ML-DFT (r2SCAN) gives BaCaV5CuS12 [Cmmm] a mean sound velocity v<sub>m</sub> of 2.83 km s⁻¹.
ML-r2SCAN+U predicts that SbAlO<sub>3</sub> [Pnma, No. 62] has a mean sound velocity v<sub>m</sub> of 4.53 km s⁻¹.
ML-r2SCAN+rVV10 predicts that the Pd-Mg-Bi compound PdMgBi [P-6m2, No. 187] has a mean sound velocity v<sub>m</sub> of 1.73 km s⁻¹.
ML-DFT (r2SCAN) predicts that the Ba-Y-Ag compound Ba<sub>2</sub>Y<sub>3</sub>Ag<sub>2</sub> [C2/m, No. 12] has a mean sound velocity v<sub>m</sub> of 1.76 km s⁻¹.
ML-DFT (r2SCAN) gives Ca2SbMg [P21/m] a mean sound velocity v<sub>m</sub> of 3.01 km s⁻¹.
ML-r2SCAN+rVV10 predicts that the barium titanium arsenide Ba<sub>2</sub>TiAs<sub>2</sub> [Ibam, No. 72] has a mean sound velocity v<sub>m</sub> of 2.05 km s⁻¹.
ML-DFT (r2SCAN) gives the Sr-Ni-Sn compound SrNiSn<sub>2</sub> [Cmcm, No. 63] a mean sound velocity v<sub>m</sub> of 2.47 km s⁻¹.
ML-DFT (r2SCAN) gives the Ba-Ni-Sn compound BaNiSn<sub>2</sub> [Cmcm, No. 63] a mean sound velocity v<sub>m</sub> of 2.38 km s⁻¹.
ML-DFT (r2SCAN) predicts that the strontium copper palladium nitride SrCuPdN<sub>3</sub> [Imm2, No. 44] has a mean sound velocity v<sub>m</sub> of 2.63 km s⁻¹.
ML-DFT (r2SCAN) predicts that the La-Mg-Pt compound La<sub>2</sub>MgPt [P4/mmm, No. 123] has a mean sound velocity v<sub>m</sub> of 1.71 km s⁻¹.
ML-r2SCAN+U gives FeNiBi<sub>12</sub>MoO<sub>23</sub> [Pm, No. 6] a mean sound velocity v<sub>m</sub> of 2.09 km s⁻¹.
ML-DFT (r2SCAN) gives Y8ScAs3Se4 [R-3m] a mean sound velocity v<sub>m</sub> of 3.28 km s⁻¹.
ML-DFT (r2SCAN) gives the V-Pd-Cu compound VPd<sub>2</sub>Cu [P1, No. 1] a mean sound velocity v<sub>m</sub> of 2.89 km s⁻¹.
ML-DFT (r2SCAN) predicts that the Mn-Ni compound MnNi<sub>2</sub> [C2/m, No. 12] has a mean sound velocity v<sub>m</sub> of 3.49 km s⁻¹.
ML-DFT (r2SCAN) gives the Mg-Ca compound Mg<sub>5</sub>Ca<sub>7</sub> [C2/m, No. 12] a mean sound velocity v<sub>m</sub> of 3.00 km s⁻¹.
ML-r2SCAN+rVV10 gives ilmenite-type CaSnO<sub>3</sub> a mean sound velocity v<sub>m</sub> of 3.84 km s⁻¹.